Estimated by a model fitted to DFT

cubic RhSi (110) deposited on cubic TaIr₃ (111) was studied in ML-predicted r2SCAN+rVV10, where its work of separation per unit area equals 4.13 J m⁻².